Machine-learning estimates, not calculations

## 4H-SiC [P63mc], Ag_C substitutional defect directly beside Te at a site normally held by C
surrogate HSE06 results
remark: shallow levels aren't counted
+2/+1 thermodynamic level (from VBM): 0.76 eV

## wurtzite GaN [P63mc], 1NN complex of a single F interstitial with Ag at a site normally held by Ga
surrogate HSE06 results
remark: shallow levels aren't counted
(0/-1) level measured from the valence band maximum: 0.83 eV

## diamond cubic Si [Fd-3m], substitutional Ag on the Si sublattice next to a Si vacancy
surrogate HSE06 results
remark: shallow levels aren't counted
ε(0/-1) referenced to the valence band edge: 0.41 eV

## α-Al2O3, interstitial Cu next to interstitial Ni
estimated HSE06 results
remark: shallow levels aren't counted
(+3/+2) level measured from the valence band maximum: 2.45 eV

## cubic BN, gallium at a boron site paired with substitutional iodine on the nitrogen sublattice
ML-predicted HSE06 results
remark: shallow levels aren't counted
E(+2/+1) − E_VBM: 3.5 eV

## quartz (SiO2) [P3221], nearest-neighbor pair of interstitial hydrogen and phosphorus in place of one silicon atom
ML-HSE06 results
remark: shallow levels aren't counted
transition level above valence band (+2/0): 3.31 eV

## monoclinic ZrO2, nearest-neighbor pair of a Fe_Zr substitution and an Al_Zr substitution
estimated HSE06 results
remark: shallow levels aren't counted
ε(-1/-2) above the valence band maximum: 1.59 eV

## monoclinic HfO2, extra, interstitial hafnium atom paired with a nickel atom at an interstitial site
estimated HSE06 results
remark: shallow levels aren't counted
thermodynamic charge transition level (+5/+4) from the valence band: 2.01 eV